# Output of a DFT surrogate for possibly hypothetical materials

## MgCa$_7$SCl$_8$O$_7$ [P1]
ML-r²SCAN+U results
shear modulus: 20.3 GPa

## Ra2SrOsO6 [Fm-3m], neutral O vacancy, O-rich
ML-r2SCAN results
E$_f$: 3.77 eV

## platinum (Pt) [Fm$\bar{3}$m], Ir as a dilute alloying solute
ML-r2SCAN results
solution energy relative to the elemental solute: 0.07 eV

## ordered TiSn$_{0.5}$Si$_{0.5}$ [P2$_1$/m], Sn vacancy (V$_{Sn}$) diffusion, path: the easiest
ML-r²SCAN on a learned potential's paths results
activation barrier for hopping: 0.57 eV

## rhombohedral Y$_6$WO$_{12}$(01$\bar{1}$2) on a rock-salt MgO(100) substrate
ML-r²SCAN+rVV10 with HSE06 band edges results
valence-band edge of Y$_6$WO$_{12}$ above that of MgO: 0.02 eV

## MnCaO$_2$Br [Cm]
ML-HSE06 results
estimated E$_{gap}$: 3.17 eV

## Pb$_3$Zn$_3$Y$_2$Li$_8$O$_{16}$ [P$\bar{1}$]
ML-HSE06 results
optical dielectric constant: 3.91

## crystalline Au$_3$Sc electrode on a-ZrO$_2$, interfacial oxygen 2 nm⁻²
ML-r2SCAN results
remark: a learned potential made the glass
W$_{sep}$ (unrelaxed): 3.47 J m⁻²